Machine-learning estimates, not calculations

At the ML-predicted HSE06 level, N migration by the vacancy mechanism in SiC [P63mc] (4H, on Si's site, paired with a vacancy of Si, charge +2) shows a migration barrier of 7.11 eV. According to surrogate HSE06, the (Naᵢ–Ag(Si)) defect complex in diamond cubic silicon has a binding energy (positive if they attract) (Fermi level at the conduction band's bottom) of 1.14 eV. According to ML-estimated HSE06, the (Beᵢ–V(N)) defect complex in wurtzite gallium nitride [P6₃mc] has a binding energy (positive if they attract) (v_N(+1) + Be_i(+2) → v_N–Be_i(+3)) of -0.49 eV. According to surrogate r2SCAN, Feᵢ diffusion in diamond-cubic carbon (q=+3) has a migration barrier of 2.03 eV.